# Estimates from a network trained on simulations for real and hypothetical materials (not simulated directly)

SrBi2 (space group Cmm2); ML-r²SCAN+rVV10; volume-specific absorption cross-section σ_abs/V of a small sphere in H₂O (700–1350 nm): 4.3 μm²/μm³
Sc6IrBa5 (space group No. 65); ML-r2SCAN; volume-specific absorption cross-section σ_abs/V of a small sphere in H₂O (700–1350 nm): 7.5 μm²/μm³
HfZrAg2Au2In2 (space group P-4m2); ML-r2SCAN; volume-specific absorption cross-section σ_abs/V of a small sphere in H₂O (700–1350 nm): 5.3 μm²/μm³
Ta3Ga4Pd3Rh6 (space group No. 19); ML-r2SCAN; volume-specific absorption cross-section σ_abs/V of a small sphere in H₂O (700–1350 nm): 3.8 μm²/μm³
TaRuRhP (space group No. 119); ML-r2SCAN; volume-specific absorption cross-section σ_abs/V of a small sphere in H₂O (700–1350 nm): 4.2 μm²/μm³
Au2Ga3Al (space group No. 115); ML-r2SCAN; volume-specific absorption cross-section σ_abs/V of a small sphere in H₂O (700–1350 nm): 4.4 μm²/μm³
Ti3C2As (space group P63/mmc); ML-r2SCAN; volume-specific absorption cross-section σ_abs/V of a small sphere in H₂O (700–1350 nm): 5.5 μm²/μm³
Ba8Mg7Zn6Ga2 (space group No. 12); ML-r2SCAN; volume-specific absorption cross-section σ_abs/V of a small sphere in H₂O (700–1350 nm): 5.8 μm²/μm³